Surrogate-model predictions

ML-estimated r2SCAN+rVV10 run on Ru(0001) on WSi-ended W5Si3(110) (W5Si3 structure) (remark: this method has passed no lab check, and failed one on pairs that react) finished: work of separation (WoS) = 5.2 J/m^2